# Machine-learning estimates for known or invented materials (not calculations)

lanthanum scandium rhodium oxide La2Sc3Rh5O15 [P-6m2], (0001) face, from the bulk band edges / ML-DFT-r2SCAN / E_vac − E_CBM 2.43 eV
IrPd4Zn5 intermetallic [P4/mmm] / ML-DFT-r2SCAN / intensity reflection coefficient at 550 nm 55.3 %
Be(0001) on NiGe(111) (MnP structure) / ML-r2SCAN+rVV10 (remark: this method failed a lab check) / work of adhesion (limited to the metal's work of cohesion) 2.37 J m⁻²
ScIr6Mo4 intermetallic [P-6m2] / ML-DFT-r2SCAN / intensity reflection coefficient at 450 nm 60.7 %
CdAl2Se4 [Fd-3m] / ML-r2SCAN shifted to the HSE06 gap / refractive index extrapolated to infinite wavelength 2.60
CsCaPtH2 [R3m] / ML-r2SCAN+rVV10 shifted to the HSE06 gap / estimated excess of the optical onset over the energy gap 0.155 eV
RhNi2CoZrY2 [P4/mbm] / ML-DFT-r2SCAN / absorptive part of the interband relative permittivity at 1.25 eV 32.5
manganese iron gold fluoride Mn3Fe6AuF [Amm2] / ML-DFT-r2SCAN / L* value 77.9
calcium strontium sulfide Ca2SrS3 [P-3m1], T/K = 300 / ML-r2SCAN+rVV10 / percentage of κ_lat carried by phonon coherences 1.5
Mg2Cu4Sb4Pd5 [P4mm] / ML-DFT-r2SCAN / elastic constant C66 29.9 GPa
mercury cadmium selenide Hg2Cd3Se5 [P3_121] / ML-r2SCAN+rVV10 / estimated smallest valence-to-conduction band separation at the same k-point 0.71 eV
tristrontium uranate [R-3] / ML-DFT-HSE06 / linear birefringence 0.030
yttrium vanadium indium silicide Y2V4InSi3 [P-4m2] / ML-DFT-r2SCAN / volume-specific absorption cross-section σ_abs/V of a small sphere in H₂O (700–1350 nm) 4.77 μm²/μm³
Ba2InTaO6 [Fm-3m] / ML-DFT-r2SCAN / incompressibility K 162 GPa
NiRa2TeO6 [C2/m] / ML-r2SCAN+U and HSE06 / normal-incidence reflectivity from ε_∞ 0.110
sodium hafnium arsenide Na5HfAs3 [P2_1/c] / ML-DFT-r2SCAN / r2SCAN band gap before spin-orbit correction 1.46 eV